# Surrogate-model predictions (not first-principles results)

ML-r²SCAN run on Hf3CrN (Cmcm, No. 63) finished: bulk modulus = 147 GPa
ML-r²SCAN+rVV10 run on V-ended V3Si(001)–Ru(0001) interface (remark: this method failed a lab check) finished: work of separation = 5.06 J/m²
ML-HSE06 + SOC run on interface of In0.9375Ga0.0625As0.8125Sb0.1875 with In0.4375Ga0.5625As0.3125Sb0.6875, strained to GaSb (001) (remark: this method failed a lab check) finished: electron barrier from the first layer into the second = 0.45 eV
an ML model of the study of adsorption in HSE06+D4 (starting from r²SCAN+rVV10's structures) run on ScTl2BSe4 (P2_13, No. 198), (1 1 0) surface plane finished: adsorption energy of CO by HSE06+D4 = -0.44 eV
ML-r²SCAN with HSE06's shift run on a-Te20.5W9.6O69.9 (remark: a learned potential made the glass; this method failed a lab check) finished: estimated Tauc gap = 3.55 eV
ML-r²SCAN run on Ir in Au at 600 K finished: free energy of segregation to grain boundaries = -0.06 eV
ML-r²SCAN with HSE06 band edges run on MgP2 (P4_32_12, No. 96), germanium on the phosphorus site (Ge_P) (remark: further charges may be stable) finished: transition level above valence band (0/-1) = 1.18 eV
ML-GGA-PBEsol run on RuRh2Pt3 (Fm-3m, No. 225) finished: resistivity at 300 K = 11.3 μΩ cm
ML-r²SCAN with HSE06 band edges run on Y3ScO6 (Cmc2_1, No. 36), aluminum on the scandium site (Al_Sc) (remark: further charges may be stable) finished: transition level above valence band (0/-1) = 4.97 eV
ML-r²SCAN run on a-Ca17.2Si11.7Zr10.2O60.9 (remark: a learned potential made the glass) finished: static dielectric constant = 12.5
ML-r²SCAN with HSE06 band edges run on MgIn on 4H-SiC(000-1) (remark: this method failed a lab check) finished: electron barrier = 1.96 eV
ML-r²SCAN run on HfMo2O8 (P2/c, No. 13), (0 1 0) surface plane finished: ionization potential = 8.94 eV
ML-HSE06 run on NaLa2TaV2WN10 (P6_3/mmc, No. 194) finished: estimated band gap = 0.40 eV
ML-r²SCAN run on amorphous Si62Ni38 oxide (remark: a learned potential made the glass) finished: static dielectric constant = 5.64
ML-r²SCAN with HSE06 band edges run on Ca2AuSbO6 (P21/c), La on Ca's site (remark: further charges may be stable) finished: transition level above valence band (+1/0) = 2.51 eV
ML-HSEsol run on Na2SeF4Cl2 (I4/mmm, No. 139) (remark: without LO-TO splitting) finished: highest zone-center phonon frequency = 548 cm⁻¹